Predictions of a model fitted to DFT

Within ML-r²SCAN, TaNa3SeS3 (R3m) is found to have a hole mass of 2.5 m₀.

Within ML-r²SCAN, NaHfO(AsO4) (C2/c) is found to have a hole mass of 2.4 m₀.